Surrogate-model predictions

| formula | symmetry | case | functional | equilibrium binding energy at mid-gap [eV] |
|---|---|---|---|---|
| monoclinic HfO2 | P21/c | Nb atom occupying a Hf site paired with interstitial Li | ML-estimated HSE06 | -0.09 |